ML estimates for known or invented materials (not simulated directly).

ML-r²SCAN with HSE06 band edges gives a Nb3Ga2/diamond(111) Schottky contact (remark: this method failed a lab check) an Ec − EF at the interface of 4.02 eV.
ML-DFT-HSE06 gives the (001) facet of Ca2Tl3O8 in P-1 (from the bulk band edges) an ionization potential (IP) of 6.53 eV.
an ML model of a dielectric-dependent hybrid + SOC predicts that a β-AlGaO3/β-AlGa0.5In0.5O3 heterostructure, coherently strained to (010)-oriented β-Al0.75In0.25GaO3 (remark: this method failed a lab check) has an Ec(β-AlIn0.5Ga0.5O3) - Ec(β-AlGaO3) of -1.07 eV.
ML-r²SCAN+rVV10 gives LiYTe2 in I-42d an isotropic average of the lattice thermal conductivity tensor at 300 K without isotopic disorder (phonon Boltzmann equation, r2SCAN meta-GGA) of 1.96 W m-1 K-1.
ML-r²SCAN+rVV10 predicts that C6H8SrN6O8 in P-1 has a compression modulus of 32.1 GPa.
ML-r²SCAN+U predicts that BaSr2CrO5 in I4/mcm has an effective mass (holes) of 11.5 m_e.
ML-DFT-PBEsol predicts that La4Y2C3S2 in I4/mmm has a heat of formation of -0.94 eV/atom.
ML-r²SCAN+rVV10 with HSE06 band edges gives cubic YPd3(100) on top of cubic InSb(110) (remark: this method failed a lab check) an Ec − EF at the interface of -0.11 eV.
ML-r²SCAN+U predicts that BiMg2V3O12 in C2/c has an effective mass (holes) of 6.9 m_e.
ML-DFT-r2SCAN gives Sn as a dilute alloying solute in Pd an enthalpy of solution from the pure element of -2.04 eV.
ML-DFT-r2SCAN predicts that the (311) facet of In2Ru2O7 in Fd-3m has an ionization potential (IP) of 5.12 eV.
ML-r²SCAN+rVV10 predicts that melt-quenched amorphous (PbO)0.565(TeO2)0.217(Bi2O3)0.087(BaO)0.13 (remark: a learned potential made the glass) has a mass density of 7.33 g/cm³.
ML-r²SCAN+rVV10 gives the (10-14) facet of Ru6Pu5Te in R-3m a specific surface energy of 1.57 J m⁻².
ML-HSE06 + SOC predicts that a GaSb/In0.1875Al0.0625Ga0.75As heterostructure, coherently strained to (001)-oriented AlAs0.3125Sb0.6875 (remark: this method failed a lab check) has an Ec(In0.1875Al0.0625Ga0.75As) - Ec(GaSb) of -0.75 eV.
ML-r²SCAN+U predicts that MnRaO2 in I4_1/amd has a shear modulus of 33.3 GPa.
ML-r²SCAN+rVV10 with HSE06 band edges gives monolayer α-In2Se3 (tetrahedral In down) on Cd(10-10) (remark: this method failed a lab check) an Ec − EF at the interface of 0.15 eV.
ML-r²SCAN with HSE06's shift gives amorphous Sb30Te70 (remark: a learned potential made the glass; this method failed a lab check) an estimated Tauc optical gap of 0.57 eV.
ML-DFT (LDA) predicts that ordered Ba0.25Sr1.75In in P2_1/m has a shear modulus of 12.0 GPa.
ML-DFT-r2SCAN predicts that the (001) facet of Nb2Tc2C3 in C2/m has an electron work function of 4.33 eV.
ML-r²SCAN+rVV10 predicts that Bi2Te3 monolayer on a Rh(111) electrode has a work of separation without relaxation of 1.89 J m⁻².
ML-r²SCAN+U and HSE06 gives Ni3ZrO5 in P3 a static εr of 14.5.
an ML model of the study of adsorption in HSE06 (starting from r²SCAN+rVV10's structures) gives the (0001) facet of RbNbI6 in R-3 a CO adsorption energy (HSE06) of -0.06 eV.
ML-r²SCAN+rVV10 predicts that cubic RhSi(110) on top of rhombohedral CaCN2(11-20) (remark: this method failed a lab check) has a work of separation of 0.98 J m⁻².
ML-r²SCAN+rVV10 predicts that La2PBr2 in P-3m1 has a free-carrier plasma frequency of 2.68 eV.